Q: What does an ML model of a learned potential give for glassy Al0.59Si0.41O1.08N0.42?
A: The mass density (ρ) is 2.81 g/cc.

Task: estimate the ML-DD-RSH-CAM result for a Se vacancy (VSe) in tetragonal SrWSe4 (strontium tungsten selenide) [P4/n] (remark: further charges may be stable).
Answer: acceptor level (-1/0) above E_v 2.05 eV

Q: What does ML-r2SCAN give for triclinic AsZnO3 [P-1]?
A: The predicted energy band gap is 3.74 eV.

Q: What does ML-r2SCAN+rVV10 give for monoclinic Sr6As2Te3S [C2/m]?
A: The ΔE_f is -1.81 eV atom⁻¹.